ML-r²SCAN predicts that tetragonal ZrAlAsO6 [P4_2nm] has an electron–LO-phonon coupling constant α<sub>e</sub> of 2.33.

ML-r²SCAN gives Al<sub>4</sub>RaO<sub>7</sub> [C2/c, monoclinic] an electron–LO-phonon coupling constant α<sub>e</sub> of 2.62.

ML-r²SCAN+rVV10 and r²SCAN predicts that NbTlO<sub>3</sub> [P-31c, trigonal] has an electron–LO-phonon coupling constant α<sub>e</sub> of 3.38.

ML-r²SCAN predicts that Sn<sub>2</sub>Cu<sub>3</sub>O<sub>7</sub> [Cmc2<sub>1</sub>, orthorhombic] has an electron–LO-phonon coupling constant α<sub>e</sub> of 2.24.

ML-r²SCAN predicts that MgSeO<sub>4</sub> [P2/c, monoclinic] has an electron–LO-phonon coupling constant α<sub>e</sub> of 1.74.

ML-r²SCAN gives PdTl<sub>2</sub>F<sub>6</sub> [Fm-3m, cubic] an electron–LO-phonon coupling constant α<sub>e</sub> of 7.1.

ML-r²SCAN+rVV10 and r²SCAN gives Au<sub>3</sub>Dy<sub>3</sub>Sb<sub>4</sub> [I-43d, cubic] an electron–LO-phonon coupling constant α<sub>e</sub> of 0.158.

ML-r²SCAN predicts that Sn<sub>3</sub>Ga<sub>12</sub>Mn<sub>2</sub>Te<sub>2</sub>Se<sub>21</sub> [Pc, monoclinic] has an electron–LO-phonon coupling constant α<sub>e</sub> of 1.30.

ML-r²SCAN gives Mo<sub>3</sub>Ca<sub>5</sub>O<sub>14</sub> [Cmce, orthorhombic] an electron–LO-phonon coupling constant α<sub>e</sub> of 6.3.

ML-r²SCAN gives Na2CN2 [I4/mmm] an electron–LO-phonon coupling constant α<sub>e</sub> of 2.74.

ML-r²SCAN+rVV10 and r²SCAN predicts that AgLaSrSeO<sub>2</sub> [Cmcm, orthorhombic] has an electron–LO-phonon coupling constant α<sub>e</sub> of 1.84.

ML-r²SCAN gives AgOCN [R3m, rhombohedral] an electron–LO-phonon coupling constant α<sub>e</sub> of 3.71.